Estimated by a model fitted to DFT

ML-predicted r2SCAN run on Mo, vacancy-assisted Zn on Mo sites (with V_Mo), bcc finished: activation energy for migration = 1.52 eV
estimated HSE06 run on BeO [P63mc], As migration by the vacancy mechanism, wurtzite, on O's site, paired with a vacancy of O, charge -1 finished: hopping barrier for long-range diffusion = 5.56 eV
ML-estimated r2SCAN run on ZrO2 [P21/c], migration of interstitial Sr, monoclinic, charge +2 finished: migration enthalpy = 2.41 eV
ML-estimated HSE06 run on C [Fd-3m], migration of interstitial Mg, diamond-cubic, charge 0 finished: migration energy = 2.59 eV
estimated HSE06 run on HfO2, Bi in interstitial configuration, q = +1, polar orthorhombic finished: migration energy = 1.49 eV
ML-HSE06 run on bulk 2H-WS2, interstitial In in the +1 charge state finished: long-range migration barrier = 1.39 eV
estimated r2SCAN run on GeO2 [P3121], vacancy-mediated Br_O (V_O partner) [+3], α-quartz finished: migration enthalpy = 2.69 eV
estimated HSE06 run on In2O3, +4 state of interstitially diffusing Pd, bixbyite finished: activation energy for migration = 1.62 eV
surrogate r2SCAN run on rhombohedral LaAlO3, Fe on interstitial sites with charge +1 finished: rate-limiting migration barrier = 1.76 eV
ML-predicted HSE06 run on TiO2 [I41/amd], interstitial In diffusion, anatase, charge +1 finished: hopping barrier for long-range diffusion = 0.94 eV
ML-r2SCAN run on germanium, Ge-site C with an adjacent Ge vacancy with charge -1 finished: energy barrier for diffusion (excluding formation) = 2.28 eV
surrogate r2SCAN run on GaP [F-43m], mobile interstitial Hf [+2], zinc-blende finished: migration barrier = 1.58 eV
estimated r2SCAN run on silicon, W interstitial in the 0 charge state finished: rate-limiting migration barrier = 1.97 eV
surrogate r2SCAN run on ZnTe, interstitial Pd atom [0], zinc-blende finished: hopping barrier for long-range diffusion = 0.34 eV
ML-r2SCAN run on rhombohedral YOF, +1 state of interstitial Na atoms finished: migration barrier = 1.4 eV
estimated r2SCAN run on zinc-blende CdTe, C(i) [+2] finished: long-range migration barrier = 0.79 eV